compound  symmetry  functional  static relative permittivity
C4H14N2O10Se2V2  P-1  ML-r2SCAN+U and r2SCAN+U+rVV10  6.34
KMnNpO6  P312  ML-r2SCAN  11.7
SrSb4O11  P6_322  ML-r2SCAN  10.3
KYHV3O10  P-1  ML-r2SCAN  9.5
LiEr2(SO4)2F3  C2/c  ML-r2SCANh  8.4
BeSiP2  I-42d  ML-r2SCAN  9.8
Cs2SbH  P4/nmm  ML-r2SCAN  9.2
SrSn3Nb8O24  C2  ML-r2SCAN  78
KFe(SO4)F·2H2O  P2_1/m  ML-r2SCAN+U and HSE06  6.7
Cu2NiSiS5  C2/m  ML-r2SCAN+U, with HSE06's ε∞  9.4
Cs3KPo2O6  P-3m1  ML-r2SCAN  7.8
Rb2SnTe2S  Pn-3m  ML-r2SCAN and r2SCAN+rVV10  7.9
Li2In2SiGeSe7  P-1  ML-r2SCAN and r2SCAN+rVV10  14.0
CsScZnTe3  I4_1md  ML-r2SCAN and r2SCAN+rVV10  13.8
Li5TaO5  C2/m  ML-r2SCAN  20.6
TaO(OH)  Pmn21  ML-r2SCAN+U, with HSE06's ε∞  23.6